Values estimated by a neural network for real and hypothetical materials (not calculations):

Within ML-r2SCAN+rVV10, orthorhombic Ba$_2$Si$_2$Se$_5$ (#62) (T/K = 300) is found to have an isotopically pure lattice thermal conductivity of 0.96 W/(m K). orthorhombic PSN (#24) (temperature: 300) was studied in ML-r²SCAN, where its mean lattice thermal conductivity with one isotope of each element at 300 K by the Boltzmann equation in r2SCAN equals 36 W/(m K). tetragonal NaLaCa$_2$F$_8$ (#139) (T/K = 300) was studied in ML-r²SCAN, where its isotopically pure lattice thermal conductivity equals 3.06 W/(m K). Within ML-r2SCAN+rVV10, monoclinic NpSc$_2$Rb$_2$Te$_6$ (#12) is found to have a mean lattice thermal conductivity with one isotope of each element at 300 K by the Boltzmann equation in r2SCAN of 1.40 W/(m K). Within ML-r²SCAN, monoclinic GeSb$_2$O$_7$ (#14) (T/K = 300) is found to have an isotopically pure lattice thermal conductivity of 13.6 W/(m K). Within ML-r²SCAN, monoclinic C$_4$H$_4$N$_4$O (#14) (temperature: 300) is found to have a mean lattice thermal conductivity with one isotope of each element at 300 K by the Boltzmann equation in r2SCAN of 2.05 W/(m K). Within ML-r2SCAN+rVV10, orthorhombic indium oxyfluoride (InOF) (#62) (T/K = 300) is found to have an isotopically pure lattice thermal conductivity of 4.3 W/(m K). BeW6O12 (P-1) (temperature: 300) was studied in ML-r²SCAN, where its mean lattice thermal conductivity with one isotope of each element at 300 K by the Boltzmann equation in r2SCAN equals 19.7 W/(m K). orthorhombic Ta$_2$MgS$_4$ (#58) (T/K = 300) was studied in ML-r²SCAN, where its isotopically pure lattice thermal conductivity equals 16.4 W/(m K). Within ML-r²SCAN, LaInSeO6 (P-31c) (at 300 K) is found to have an isotopically pure lattice thermal conductivity of 5.3 W/(m K). Within ML-r²SCAN, orthorhombic In$_3$BO$_6$ (#36) is found to have a mean lattice thermal conductivity with one isotope of each element at 300 K by the Boltzmann equation in r2SCAN of 4.3 W/(m K). CuInMoF6 (P312) (at 300 K) was studied in ML-r2SCAN+U, where its isotopically pure lattice thermal conductivity equals 0.67 W/(m K). monoclinic SnV$_4$O$_8$ (#12) (T/K = 300) was studied in ML-r²SCAN, where its isotopically pure lattice thermal conductivity equals 9.5 W/(m K). cubic Co$_3$VNb$_4$Si$_4$ (#216) (temperature: 300) was studied in ML-r2SCAN+rVV10, where its mean lattice thermal conductivity with one isotope of each element at 300 K by the Boltzmann equation in r2SCAN equals 33 W/(m K). Within ML-r²SCAN, orthorhombic SnIr$_2$Ta$_2$Si (#36) is found to have a mean lattice thermal conductivity with one isotope of each element at 300 K by the Boltzmann equation in r2SCAN of 15.7 W/(m K). Within ML-r²SCAN, monoclinic BeZn$_2$GeO$_4$ (#14) is found to have a mean lattice thermal conductivity with one isotope of each element at 300 K by the Boltzmann equation in r2SCAN of 4.5 W/(m K). Within ML-r²SCAN, CdGa4In3PS10 (R3m) (300 K) is found to have an isotopically pure lattice thermal conductivity of 4.0 W/(m K). Within ML-r²SCAN, monoclinic C$_{16}$H$_{21}$BrO (#4) (T/K = 300) is found to have an isotopically pure lattice thermal conductivity of 1.17 W/(m K). TlV4S8 (R3m) (at 300 K) was studied in ML-r²SCAN, where its isotopically pure lattice thermal conductivity equals 2.90 W/(m K). Within ML-r²SCAN, monoclinic Ir$_3$V$_2$MgSb$_3$ (#9) (T/K = 300) is found to have an isotopically pure lattice thermal conductivity of 8.3 W/(m K). MgBeAl3BO8 (Pmn21) (at 300 K) was studied in ML-r²SCAN, where its isotopically pure lattice thermal conductivity equals 18.2 W/(m K). triclinic C$_9$H$_{19}$B$_{10}$N (#2) (temperature: 300) was studied in ML-r2SCAN+rVV10, where its mean lattice thermal conductivity with one isotope of each element at 300 K by the Boltzmann equation in r2SCAN equals 1.56 W/(m K). Within ML-r²SCAN, Pr2Ge2O7 (P2/c) (at 300 K) is found to have an isotopically pure lattice thermal conductivity of 2.49 W/(m K). Rb2Zn3S4 (Ibam) was studied in ML-r²SCAN, where its mean lattice thermal conductivity with one isotope of each element at 300 K by the Boltzmann equation in r2SCAN equals 1.46 W/(m K).